Compound & Functional & Remark & Work of separation [J/m²] \\
\hline
LiF(100) (Fm$\bar{3}$m) on a La$_{2}$Hf$_{2}$O$_{7}$(110) (Fd$\bar{3}$m) substrate & ML-r²SCAN+rVV10 & this method failed a lab check & 0.49 \\
P4mm PbTiO3(100) on Fm-3m ZrN(100) & ML-r²SCAN+rVV10 & this method failed a lab check & 2.45 \\